ML-r²SCAN+rVV10 gives cubic YB12(111) with a hexagonal TaSi2(0001) overlayer (remark: this method failed a lab check) a work of separation of 4.81 J/m².
ML-r²SCAN+rVV10 gives cubic TiC(100) with a cubic ScS(100) overlayer (remark: this method failed a lab check) a work of separation of 1.42 J/m².
ML-r²SCAN+rVV10 gives P6/mmm YB2(10-11) on F-43m HoAuSn(110) (remark: this method failed a lab check) a work of separation of 2.19 J/m².
ML-r²SCAN+rVV10 predicts that rhombohedral KLuS2(0001) with a tetragonal AlInP2(100) [zincblende (110)] overlayer (remark: this method failed a lab check) has a work of separation of 0.26 J/m².
ML-r²SCAN+rVV10 gives orthorhombic Ag2SO4(011) with a hexagonal MgB2(10-10) overlayer (remark: this method failed a lab check) a work of separation of 2.05 J/m².
ML-r²SCAN+rVV10 gives orthorhombic MgB7(011) with a hexagonal SrAs(10-10) overlayer (remark: this method failed a lab check) a work of separation of 2.03 J/m².
ML-r²SCAN+rVV10 predicts that I4/mmm TiGa3(112) on P-3m1 MgBe2N2(10-11) (remark: this method failed a lab check) has a work of separation of 0.84 J/m².
ML-r²SCAN+rVV10 predicts that tetragonal Ta2B(211) with a rock-salt NbN(100) overlayer (remark: this method failed a lab check) has a work of separation of 3.50 J/m².
ML-r²SCAN+rVV10 gives rhombohedral Tl2O(0001) with a tetragonal Nb5Se4(100) overlayer (remark: this method failed a lab check) a work of separation of 0.27 J/m².
ML-r²SCAN+rVV10 gives rhombohedral AlF3(10-14) with a cubic SrF2(110) overlayer (remark: this method failed a lab check) a work of separation of 0.95 J/m².
ML-r²SCAN+rVV10 predicts that monoclinic Ga2O3(100) with a rhombohedral AgScO2(11-20) overlayer (remark: this method failed a lab check) has a work of separation of 1.07 J/m².
ML-r²SCAN+rVV10 gives rhombohedral Sr3P2O8(01-15) with a B1 LiF(100) overlayer, fit 2 (remark: this method failed a lab check) a work of separation of 0.55 J/m².
ML-r²SCAN+rVV10 gives Cmcm CrB(010) on P21/c HfO2(10-1), fit 2 (remark: this method failed a lab check) a work of separation of 2.09 J/m².
ML-r²SCAN+rVV10 gives hexagonal GaN(10-10) with a tetragonal TiH2(101) overlayer (remark: this method failed a lab check) a work of separation of 1.80 J/m².
ML-r²SCAN+rVV10 predicts that cubic GaN(110) with a cubic NaCl(100) overlayer (remark: this method failed a lab check) has a work of separation of 0.55 J/m².
ML-r²SCAN+rVV10 predicts that zircon-type TaBO4(110) with an α-CaF2(110) overlayer (remark: this method failed a lab check) has a work of separation of 0.90 J/m².
ML-r²SCAN+rVV10 predicts that Fm-3m MgO(100) on P21/c ZnAs2(100) (remark: this method failed a lab check) has a work of separation of 0.40 J/m².
ML-r²SCAN+rVV10 predicts that high-temperature hexagonal BaAl2O4(0001) with a monoclinic Bi2O3(010) overlayer (remark: this method failed a lab check) has a work of separation of 1.32 J/m².
ML-r²SCAN+rVV10 predicts that bixbyite Ho2O3(110) with a hexagonal GaN(11-20) overlayer (remark: this method failed a lab check) has a work of separation of 1.46 J/m².
ML-r²SCAN+rVV10 predicts that cubic Si(100) with a rhombohedral Bi2Te2S(0001) overlayer (remark: this method failed a lab check) has a work of separation of 0.71 J/m².
ML-r²SCAN+rVV10 predicts that rock-salt NiO(100) with a tetragonal GeO2(100) overlayer (remark: this method failed a lab check) has a work of separation of 1.20 J/m².
ML-r²SCAN+rVV10 gives trirutile MgSb2O6(100) with a 4H-CdBr2(0001) [4H polytype] overlayer (remark: this method failed a lab check) a work of separation of 0.18 J/m².
ML-r²SCAN+rVV10 gives Fm-3m Al(111) on R-3m TlSbTe2(0001) (remark: this method failed a lab check) a work of separation of 0.44 J/m².
ML-r²SCAN+rVV10 gives C2/c NdNbO4(22-1) on P63/mmc Li3As(0001) (remark: this method failed a lab check) a work of separation of 1.02 J/m².